Rough figures, taken from calculations and perturbed at random

approximate HSE06 run on 4H-SiC (P63mc), vacancy of Si next to interstitial O (remark: v_Si–O_i(0) can rearrange into a lower defect; v_Si–O_i can rearrange into a lower defect; v_Si can rearrange into a lower defect) finished: binding energy in the neutral charge state = 3.2 eV
approximate HSE06 run on monoclinic HfO2 (P21/c), substitutional S on the O sublattice paired with a N atom at an interstitial site (remark: S_O–N_i(+5) can rearrange into a lower defect; S_O–N_i(+5) may not be converged; S_O–N_i can rearrange into a lower defect; N_i can rearrange into a lower defect; a level of S_O–N_i may be missing) finished: binding energy (attraction positive) for S_O(+2) + N_i(+3) → S_O–N_i(+5) = 0.17 eV
approximate HSE06 run on zinc-blende GaAs, vacancy on the Ga site beside As on the Ga site (remark: As_Ga–v_Ga can rearrange into a lower defect; v_Ga can rearrange into a lower defect) finished: binding energy for all-neutral constituents = 1.76 eV
approximate HSE06 run on silicon, nearest-neighbor pair of a H_i interstitial and palladium at a silicon site finished: energy released by the reaction Pd_Si(-1) + H_i(+1) → Pd_Si–H_i(0) = 1.84 eV
approximate HSE06 run on wurtzite GaN (P63mc), Sc_Ga substitutional defect adjacent to As on the N sublattice finished: defect-pair binding energy for As_N(+1) + Sc_Ga(0) → As_N–Sc_Ga(+1) = -0.35 eV